Formula & Symmetry & Method & Remark & Highest phonon wavenumber at q = 0 (without LO–TO splitting) [cm-1] \\
\hline
orthorhombic Ca$_{3}$Sb$_{4}$Y$_{2}$ & Pna2$_{1}$ & ML-r²SCANh & without LO-TO splitting & 219 \\
cubic Cu$_{2}$Ir$_{3}$Mg$_{6}$Zn & Fm$\bar{3}$m & ML-r2SCAN & without LO-TO splitting & 313 \\
Fe5Au4 & I4/mmm & ML-r2SCAN & without LO-TO splitting & 243 \\
orthorhombic CuSe & Cmcm & ML-r2SCAN & without LO-TO splitting & 261 \\
hexagonal Li$_{4}$P$_{2}$Zn & P6$_{3}$mc & ML-r²SCANh & without LO-TO splitting & 460 \\
triclinic Cs$_{8}$HoO$_{30}$U$_{4}$V$_{5}$ & P$\bar{1}$ & ML-r2SCAN & without LO-TO splitting & 975 \\
triclinic BaGaN$_{7}$Nb$_{9}$ & P$\bar{1}$ & ML-r2SCAN & without LO-TO splitting & 635 \\
monoclinic Be$_{2}$GaNi$_{3}$O$_{8}$Pb & C2/c & ML-r²SCAN+U & without LO-TO splitting & 799 \\
Na3SbS4 & I-43m & ML-r²SCAN+rVV10 & without LO-TO splitting & 373 \\
rhombohedral GaO$_{3}$Sm & R$\bar{3}$c & ML-HSE06 & without LO-TO splitting & 730 \\
Cu5AlO4 & P-3m1 & ML-r2SCAN & without LO-TO splitting & 734 \\
orthorhombic MgO$_{3}$Te & Cmcm & ML-r2SCAN & without LO-TO splitting & 770 \\
Sr4Ag4Se2SO3 & C2/m & ML-r²SCAN+rVV10 & without LO-TO splitting & 489 \\
orthorhombic Ag$_{3}$C$_{6}$N$_{6}$Sc & Immm & ML-r2SCAN & without LO-TO splitting & 2364 \\
MoSn3O8 & Cmmm & ML-r2SCAN & without LO-TO splitting & 768 \\
cubic Ba$_{2}$CrO$_{6}$Pu & Fm$\bar{3}$m & ML-r²SCAN+rVV10 & without LO-TO splitting & 705 \\
cubic MgO$_{4}$Sr$_{3}$ & Pm$\bar{3}$m & ML-PBE0 & without LO-TO splitting & 374 \\
tetragonal O$_{6}$Ru$_{2}$W & P$\bar{4}$2$_{1}$m & ML-r2SCAN & without LO-TO splitting & 803 \\
orthorhombic ordered BiAs$_{0.5}$P$_{0.5}$ & Cmme & ML-r²SCAN+rVV10 & without LO-TO splitting & 299 \\
monoclinic Ge$_{2}$InP$_{2}$S$_{6}$Sb & C2/c & ML-r²SCAN+rVV10 & without LO-TO splitting & 510 \\
epsilon-Fe2N-type CW$_{2}$ & - & ML-r2SCAN & without LO-TO splitting & 718 \\
monoclinic CuFeO$_{25}$Ti$_{4}$Tl$_{6}$ & C2 & ML-r²SCAN+U & without LO-TO splitting & 850 \\
CoLiO2 & P6_3/mmc & ML-r²SCAN+U & without LO-TO splitting & 662 \\
KCdAsO4 & P-3m1 & ML-PBE0 & without LO-TO splitting & 904 \\
triclinic LuO$_{6}$ScV$_{2}$ & P1 & ML-r²SCAN+U & without LO-TO splitting & 667 \\
monoclinic Li$_{3}$O$_{4}$Sb & P2/c & ML-r2SCAN & without LO-TO splitting & 718 \\
alpha-BaHfO$_{8}$P$_{2}$ & - & ML-HSE06 & without LO-TO splitting & 1210 \\
anti-NiAs-type BRh & - & ML-r2SCAN & without LO-TO splitting & 570 \\
tetragonal BaSe$_{2}$Zn & P4$_{2}$/m & ML-r²SCAN+rVV10 & without LO-TO splitting & 242 \\
triclinic B$_{3}$La$_{3}$O$_{14}$Sb$_{2}$ & P$\bar{1}$ & ML-r2SCAN & without LO-TO splitting & 1229 \\
monoclinic Nb$_{9}$O$_{16}$Rb$_{4}$ & C2/m & ML-r2SCAN & without LO-TO splitting & 702 \\
BaIr2P2 & P3221 & ML-r²SCAN+rVV10 & without LO-TO splitting & 490 \\